Crystal & Theory & Remark & Valence band lineup (first layer measured from the second layer) [eV] \\
\hline
junction between GaSb$_{0.5625}$As$_{0.4375}$ and Hg$_{0.0625}$Zn$_{0.5625}$Cd$_{0.375}$Se$_{0.9375}$Te$_{0.0625}$, pseudomorphic on Hg$_{0.25}$Zn$_{0.75}$Se(001) & ML-HSE06 + SOC & this method failed a lab check & 1.18 \\
junction between GaAs and AlSb, pseudomorphic on InAs(110) & ML-HSE06 + SOC & this method failed a lab check & 0.03 \\
junction between In$_{0.4375}$Al$_{0.5625}$As$_{0.75}$Sb$_{0.25}$ and Hg$_{0.6875}$Zn$_{0.125}$Cd$_{0.1875}$S, pseudomorphic on Zn$_{0.625}$Cd$_{0.375}$Se(001) & ML-HSE06 + SOC & this method failed a lab check & 0.89 \\
junction between Ga$_{0.125}$In$_{0.875}$Sb and In$_{0.5}$Al$_{0.125}$Ga$_{0.375}$Sb, pseudomorphic on InAs$_{0.1875}$Sb$_{0.8125}$(001) & ML-HSE06 + SOC & this method failed a lab check & 0.00 \\
AlAs0.5625P0.4375/AlP on GaAs(001) & ML-HSE06 + SOC & this method failed a lab check & 0.20 \\
junction between ZnSe$_{0.8125}$S$_{0.1875}$ and Mg$_{0.875}$Zn$_{0.125}$S, pseudomorphic on GaAs(001) & ML-HSE06 + SOC & this method failed a lab check & 1.44 \\
junction between Ga$_{0.875}$In$_{0.125}$Sb and Al$_{0.6875}$Ga$_{0.3125}$As$_{0.4375}$Sb$_{0.5625}$, pseudomorphic on InP(001) & ML-HSE06 + SOC & this method failed a lab check & 0.78 \\
junction between In$_{0.0625}$Ga$_{0.9375}$As$_{0.25}$Sb$_{0.75}$ and In$_{0.5}$Al$_{0.5}$As$_{0.5625}$Sb$_{0.4375}$, pseudomorphic on GaSb(001) & ML-HSE06 + SOC & this method failed a lab check & 0.45 \\
junction between In$_{0.375}$Ga$_{0.625}$As$_{0.125}$Sb$_{0.875}$ and In$_{0.5}$Al$_{0.0625}$Ga$_{0.4375}$Sb, pseudomorphic on InAs(001) & ML-HSE06 + SOC & this method failed a lab check & -0.10 \\
junction between AlSb and In$_{0.3125}$Ga$_{0.6875}$As$_{0.1875}$Sb$_{0.8125}$, pseudomorphic on GaSb(001) & ML-HSE06 + SOC & this method failed a lab check & -0.40 \\
junction between Ga$_{0.6875}$In$_{0.3125}$P and Mg$_{0.6875}$Hg$_{0.3125}$Se, pseudomorphic on GaSb(001) & ML-HSE06 + SOC & this method failed a lab check & 0.91 \\
Al0.75Ga0.25As/ZnSe0.6875Te0.3125 on GaP(001) & ML-HSE06 + SOC & this method failed a lab check & -0.01 \\
junction between Hg$_{0.125}$Cd$_{0.125}$Mg$_{0.75}$Te and Cd$_{0.3125}$Mg$_{0.6875}$S$_{0.1875}$Te$_{0.8125}$, pseudomorphic on Zn$_{0.1875}$Cd$_{0.8125}$Te(001) & ML-HSE06 + SOC & this method failed a lab check & 0.05 \\
MgTe/In0.3125Al0.6875Sb on Hg0.625Zn0.375Te(001) & ML-HSE06 + SOC & this method failed a lab check & -1.34 \\
junction between Ga$_{0.875}$Al$_{0.125}$As and Al$_{0.5}$In$_{0.5}$P, pseudomorphic on Al$_{0.125}$Ga$_{0.875}$P(001) & ML-HSE06 + SOC & this method failed a lab check & 0.75 \\
junction between GaSb$_{0.875}$As$_{0.125}$ and In$_{0.4375}$Al$_{0.5625}$P$_{0.625}$Sb$_{0.375}$, pseudomorphic on InP(001) & ML-HSE06 + SOC & this method failed a lab check & 0.77 \\